Machine-learning estimates for materials that may not exist (not first-principles results)

[ML-r²SCAN] orthorhombic Y₁₁Au₄Al₉ (113) [No. 65]: work function φ = 3.56 eV
[ML-r²SCAN+rVV10] monoclinic Ca₂YZrSb₄ [No. 10]: plasma energy = 2.80 eV
[ML-r²SCAN] YbTa2 [Fd-3m], (100) surface: work function φ = 3.29 eV
[ML-r²SCAN] rhombohedral Mg₃Rh₄Al [No. 166]: ρ(300 K) = 5.0 μΩ-cm
[an ML model of a dielectric-dependent hybrid+SOC] junction between KTaO₃ and KₓAg₁₋ₓNbO₃ (x = 0.5) (substrate: BaTiO₃(001)) (remark: this method failed a lab check): CBO (K₀.₅Ag₀.₅NbO₃ − KTaO₃) = -0.59 eV
[ML-r²SCAN] amorphous Si59Ge41 oxide (remark: a learned potential made the glass): ε_s = 4.44
[ML-HSE06] monoclinic BaAu₂(SO₄)₄ [No. 12]: electronic part of the relative permittivity (ε_el) = 2.82
[ML-r²SCAN] hexagonal CsSmO₂ [No. 194] (remark: 4f levels left out): estimated energy gap = 3.35 eV